1. MnFe14Rh (Cmmm), (010) surface: ML-RPBE ΔE_ads(CO) at the RPBE level -1.66 eV
2. NbCu4 (Pmma), (001) surface: ML-RPBE Ead of S using RPBE -1.68 eV
3. Hf₂InSn (P6₃/mmc), (0001) face: an ML model of the study of adsorption in HSE06+D4 (starting from r²SCAN's structures) ΔE_ads(CH₃) at the HSE06-D4 level -0.60 eV
4. Zn4Ni5 (I4/mmm), (301) surface: an ML model of the study of adsorption in HSE06 (starting from r²SCAN's structures) N adsorption energy (HSE06) 0.21 eV
5. CsBeVS₃ (R3m), (0001) face: ML-DFT-r2SCAN DFT-r2SCAN adsorption energy of atomic oxygen 0.52 eV
6. MnAl₄Pd₄O₁₈ (Cmcm), (021) face: ML-RPBE Ead of O using RPBE 2.76 eV
7. TiZn (P4/mmm), (001) surface: ML-DFT-r2SCAN DFT-r2SCAN adsorption energy of atomic fluorine -2.52 eV
8. Fe₁₃Pd₂Be₄ (R3̄m), (101̄4) face: ML-RPBE ΔE_ads(CH₃) at the RPBE level 0.40 eV
9. SrAl₂O₂Se₂ (Cccm), (011) face: ML-RPBE Ead of H using RPBE 1.03 eV
10. Nb2Al3Hg2C4 (P63/mmc), (0001) surface: an ML model of the study of adsorption in HSE06+D4 (starting from r²SCAN's structures) adsorption energy ΔE_O calculated with HSE06+D4 1.82 eV
11. Hf₄FePd (P4/mcc), (001) face: ML-RPBE Ead of H using RPBE -0.84 eV
12. Y₂Ni₂GeSi (P6̄m2), (202̄1) face: an ML model of the study of adsorption in HSE06 (starting from r²SCAN+rVV10's structures) H adsorption energy (HSE06) -0.98 eV
13. Hf₂Mg₄CdSn₂O₁₁ (P1̄), (13̄1) face: ML-DFT-r2SCAN DFT-r2SCAN CO adsorption energy -0.62 eV
14. RaCoO₃ (C2/m), (100) face: an ML model of the study of adsorption in HSE06 (starting from r²SCAN's structures) C adsorption energy (HSE06) 3.45 eV
15. Ca₅Se₆ (R3̄m), (0001) face: ML-RPBE Ead of H using RPBE 0.06 eV
16. Re₄Mo₃P₄W₃N₄ (Pm), (111̄) face: an ML model of the study of adsorption in HSE06 (starting from r²SCAN's structures) ΔE_ads(OH) at the HSE06 level -1.20 eV